Machine-learning estimates, not calculations

With surrogate HSE06, we obtain for a defect pair of an Ag-for-Ga substitution and a Fe-for-Ga substitution in wurtzite GaN a binding energy (neutral pair from neutral constituents, energy cost of separating the pair) of 0.32 eV.
With ML-predicted HSE06, we obtain for a defect pair of N on a lattice site and vanadium at an interstitial site in diamond cubic Si a binding energy ((N_Si-vanadium_i)^0 from N_Si^- + vanadium_i^+, energy cost of separating the pair) of 2.27 eV.